Machine-learning estimates, not calculations

According to ML-predicted HSE06, an oxygen atom occupying a carbon lattice site paired with interstitial manganese in 4H-SiC (space group P6_3mc, #186) has a binding energy (positive if they attract) (Fermi level at the conduction band's bottom) of 1.75 eV.
At the ML-estimated HSE06 level, a germanium atom occupying a zinc lattice site paired with a vacant oxygen site in ZnO shows a binding energy (positive if they attract) (Fermi level at the valence band's top) of -1.93 eV.
At the ML-estimated HSE06 level, a niobium atom occupying an aluminum lattice site paired with a scandium atom occupying an aluminum lattice site in alpha-Al2O3 (space group R-3c, #167) shows a binding energy (positive if they attract) (Nb_Al(+1) + Sc_Al(0) → Nb_Al–Sc_Al(+1)) of 0.2 eV.
At the surrogate HSE06 level, a chlorine atom occupying a nitrogen lattice site paired with a fluorine atom occupying a nitrogen lattice site in GaN shows a binding energy (positive if they attract) (Cl_N(+2) + F_N(+2) → Cl_N–F_N(+4)) of -1.49 eV.
According to estimated HSE06, a beryllium atom occupying a boron lattice site paired with a phosphorus atom occupying an arsenic lattice site in cubic BAs (space group F-43m, #216) has a binding energy (positive if they attract) (between neutral defects) of 0.25 eV.
At the ML-estimated HSE06 level, a substitutional rhenium dopant paired with interstitial lithium in diamond (C) shows a binding energy (positive if they attract) (Re_C(+1) + Li_i(+1) → Re_C–Li_i(+2)) of 0.58 eV.
At the ML-predicted HSE06 level, a silver atom occupying a tungsten lattice site paired with interstitial nitrogen in 2H-WSe2 shows a binding energy (positive if they attract) (Fermi level at the conduction band's bottom) of 0.51 eV.
According to estimated HSE06, a carbon atom occupying a hafnium lattice site paired with a silicon atom occupying a hafnium lattice site in monoclinic HfO2 has a binding energy (positive if they attract) (C_Hf(-2) + Si_Hf(0) → C_Hf–Si_Hf(-2)) of 1.14 eV.